Machine-learning estimates, not calculations

Crystal, Method, Remark, W_sep [J/m2]
C2/m TaTe2(20-1) on Pnma YScO3(110), estimated r2SCAN+rVV10, this method failed a lab check: work of separation, 0.5
PrPt2(100) [Fd-3m]/RuB2(001) [Pmmn] interface, estimated r2SCAN+rVV10, -, 3.3
Ti3Al(0001) [P63/mmc]/CoSi2(111) [Fm-3m] interface, estimated r2SCAN+rVV10, -, 4
CuS2(110) [Pa-3]/MgAu(110) [Pm-3m] interface, estimated r2SCAN+rVV10, -, 1.4
Pm-3n V3Sb(111) on Fd-3m YNi2(100), estimated r2SCAN+rVV10, -, 3.6
Ta2C(10-10) [P-3m1]/InP(100) [F-43m] interface, estimated r2SCAN+rVV10, this method failed a lab check: work of separation, 3.4
BaNbO3(111) [Pm-3m]/SrMg2N2(0001) [P-3m1] interface, estimated r2SCAN+rVV10, this method failed a lab check: work of separation, 1.8
Pm-3m LaZn(100) on Pnma CaTiO3(010), estimated r2SCAN+rVV10, this method failed a lab check: work of separation, 3
Cr3C(011) [Pnma]/ZrSi(010) [Cmcm] interface, estimated r2SCAN+rVV10, -, 4.1
Rh(001) on a scheelite-type CaMoO4(001) substrate, estimated r2SCAN+rVV10, this method failed a lab check: a work of adhesion's change between two substrates, 1.2
Pm-3m Fe4N(100) on Fm-3m ScS(100), estimated r2SCAN+rVV10, -, 2.3
Nb3S4(11-20) [P63/m]/Ag3PSe4(010) [Pmn21] interface, estimated r2SCAN+rVV10, this method failed a lab check: work of separation, 0.5
Al(001) on a fluorite-type CeO2(111) substrate, estimated r2SCAN+rVV10, this method failed a lab check: a work of adhesion's change between two substrates, 1.8
Ti2C(111) [Fd-3m]/SnS2(0001) [P-3m1] interface, estimated r2SCAN+rVV10, this method failed a lab check: work of separation, 4.2
SrHg(100) [Pm-3m]/GaSe(0001) [P-6m2] interface, estimated r2SCAN+rVV10, this method failed a lab check: work of separation, 0.8
I4/mmm Y2BiO2(101) on P-62m TaN(11-20), estimated r2SCAN+rVV10, -, 1.4
CdS(100) [F-43m]/AlAs(110) [F-43m] interface, estimated r2SCAN+rVV10, -, 1.2
LiPb(11-20) [R-3m]/ScSe(100) [Fm-3m] interface, estimated r2SCAN+rVV10, -, 0.6
I4/m Nb5Te4(100) on Pna21 ZnGeN2(010), estimated r2SCAN+rVV10, this method failed a lab check: work of separation, 0.4
SnSe(100) [Pnma]/SnSe2(0001) [P-3m1] interface, estimated r2SCAN+rVV10, -, 0.3
W(110) [Im-3m]/GeAsSe(001) [Pnna] interface, estimated r2SCAN+rVV10, this method failed a lab check: work of separation, 1.8
Re(0001) on a rock salt-type VN(001) substrate, estimated r2SCAN+rVV10, "this method has passed no lab check, and failed one on pairs that react", 2.6
Fm-3m ScAs(100) on I-42d CaGeN2(001), estimated r2SCAN+rVV10, this method failed a lab check: work of separation, 1.8
Os(10-10) [P63/mmc]/AlGaAs2(112) [P-4m2] [zincblende (110)] interface, estimated r2SCAN+rVV10, this method failed a lab check: work of separation, 2.7